These calculated values have been blurred a little, so none is exact

crystal	symmetry	case	functional	remark	result
zinc blende boron nitride	-	defect pair of silicon substituting for boron and a nitrogen monovacancy	approximate HSE06	-	(2+/1+) defect level above the top of the valence band 3.17 eV
cubic cadmium(II) telluride	-	defect pair of phosphorus substituting for tellurium and phosphorus substituting for tellurium	approximate HSE06	the host may rearrange around P_Te(+1)	complex binding energy for (P_Te–P_Te)²⁺ formed from P_Te¹⁺ + P_Te¹⁺ (> 0 is attractive) 1.1 eV
rhombohedral lithium metatantalate	-	fluorine hopping between interstitial positions, q=-1	approximate r2SCAN	-	barrier to long-range migration in three dimensions 0.36 eV
θ-aluminum(III) oxide	-	defect pair of fluorine substituting for oxygen and gallium substituting for aluminum	approximate HSE06	-	complex binding energy for neutral defects (> 0 is attractive) 1.41 eV
zinc-blende GaP	F-43m	Si on Ga's site next to Si on Ga's site	approximate HSE06	-	complex binding energy for (Si_Ga–Si_Ga)¹⁺ formed from Si_Ga¹⁺ + Si_Ga¹⁺ + e⁻ (> 0 is attractive) -0.03 eV
beta-gallium sesquioxide	No. 12	defect pair of beryllium substituting for gallium and a lithium interstitial	approximate HSE06	-	complex binding energy for neutral defects (> 0 is attractive) 4.01 eV
diamond (carbon)	-	defect pair of tin at a substitutional site and a carbon self-interstitial	approximate HSE06	Sn_C–C_i(-2) may not be converged	complex binding energy for (Sn_C–C_i)²⁻ formed from Sn_C⁰ + C_i²⁻ (> 0 is attractive) 3.18 eV
α-tin(II) oxide	No. 129	defect pair of gallium substituting for tin and gallium substituting for tin	approximate HSE06	-	(2+/0) defect level below the bottom of the conduction band -0.04 eV
diamond-cubic Ge	Fd-3m	vacancy of Ge next to a vacancy of Ge	approximate HSE06	-	(3-/4-) defect level above the top of the valence band 0.78 eV
monoclinic ZrO2	P21/c	Si on Zr's site next to Y on Zr's site	approximate HSE06	the host may rearrange around Si_Zr–Y_Zr(+1)	(1+/0) defect level below the bottom of the conduction band 5 eV
wurtzite aluminium nitride	-	defect pair of boron substituting for aluminum and an aluminum monovacancy	approximate HSE06	B_Al–v_Al can rearrange into a lower defect; v_Al can rearrange into a lower defect	complex binding energy for E_F at midgap (> 0 is attractive) 0.34 eV
diamond cubic Si	Fd-3m	P on Si's site next to interstitial C	approximate HSE06	-	complex binding energy for (P_Si–C_i)⁰ formed from P_Si¹⁺ + C_i¹⁻ (> 0 is attractive) 1.12 eV
zircon-type hafnium(IV) silicate	-	defect pair of phosphorus substituting for silicon and an oxygen monovacancy	approximate HSE06	-	complex binding energy for (P_Si–V_O)³⁻ formed from P_Si¹⁻ + V_O²⁻ (> 0 is attractive) 1.93 eV
monoclinic hafnium(IV) oxide	No. 14	niobium substituting for hafnium	approximate HSE06	-	(0/1-) defect level above the top of the valence band 4.45 eV
4H-carborundum	-	defect pair of oxygen substituting for carbon and phosphorus substituting for carbon	approximate HSE06	-	complex binding energy for (O_C–P_C)¹⁺ formed from O_C⁰ + P_C¹⁺ (> 0 is attractive) 0.99 eV
Si2N2O	Cmc21	Zr migration by the interstitial mechanism, orthorhombic, charge +2, unpaired electrons: 2	approximate r2SCAN	-	migration barrier along [0 0 1] 1.35 eV
bromellite (beryllium monoxide)	-	defect pair of an oxygen monovacancy and an oxygen monovacancy	approximate HSE06	-	(2+/1+) defect level above the top of the valence band 4.04 eV
α-quartz silicon(IV) oxide	-	defect pair of carbon substituting for oxygen and tin substituting for silicon	approximate HSE06	-	(0/1-) defect level below the bottom of the conduction band 3.47 eV
wurtzite GaN	P63mc	O on N's site next to a vacancy of Ga	approximate HSE06	-	complex binding energy for (O_N–V_Ga)¹⁺ formed from O_N¹⁺ + V_Ga⁰ (> 0 is attractive) 1.25 eV
2H-tungsten(IV) sulfide	-	defect pair of molybdenum substituting for tungsten and a sulfur monovacancy	approximate HSE06	-	(0/1-) defect level above the top of the valence band 1.06 eV
GeO2	P3121	Ru migration by the interstitial mechanism, α-quartz, charge +2, unpaired electrons: 2	approximate r2SCAN	If the spin changes on the way, to 4 unpaired electrons, the barrier in r2SCAN could be as low as 0.44 eV; If the spin changes on the way, to 4 unpaired electrons, the barrier in HSE06 could be as low as 0.42 eV	migration barrier along [0 0 1] 0.91 eV
rutile tin(IV) oxide	-	nickel hopping between interstitial positions, q=+2, unpaired electrons: 2	approximate r2SCAN	By the program's test, r2SCAN's top is a crossing of two electronic states, and not a smooth saddle	migration barrier along [0 0 1] 0.33 eV